README: all listed values are machine-learned estimates of what the stated method would give and should not be cited as calculations or measurements. Some random noise has been added.

The pair binding energy (energy of the isolated neutral defects minus that of the neutral pair) for substitutional Si on the O site and Br on the O sublattice side by side in wurtzite ZnO, according to ML-predicted HSE06, is 0.9 eV.
Here the neutral complex binding energy for an interstitial Mn atom and Bi occupying one O site side by side in La2O3 is given by ML-predicted HSE06 as 3.3 eV.
The ML-predicted HSE06 value of the pair binding energy (energy of the isolated neutral defects minus that of the neutral pair) for Si occupying one O site and an extra Na atom between lattice sites in adjacent positions in the litharge-type SnO lattice is about 1.1 eV.
For bixbyite In2O3 with the O vacancy sitting right next to a single Ca atom replacing In, the binding energy (cost of moving the two defects far apart, all species neutral) at the ML-predicted HSE06 level of theory is 3.0 eV.
The ML-predicted HSE06 pair binding energy (energy of the isolated neutral defects minus that of the neutral pair) for interstitial Nb paired with B substituting for Sn at nearest-neighbour distance in SnO2 (P42/mnm) is 5.97 eV.
Going by ML-predicted HSE06, the neutral-state binding energy for the nearest-neighbour configuration of the S_O substitutional defect and C occupying one O site in SiO2 (P3221) should be 0.8 eV.
In this work, the pair dissociation energy (energy needed to split the neutral pair into isolated neutral defects) for a single O vacancy in the first coordination shell of As substituting for Si in Si2N2O at the ML-predicted HSE06 level is about 2.5 eV.
Q: What is the ML-predicted HSE06 binding energy (neutral pair relative to its separate neutral parts, positive if bound) for the nearest-neighbour configuration of a single Sr atom replacing Cu and the Sb_Cu substitutional defect in cuprite Cu2O? A: 1.1 eV.
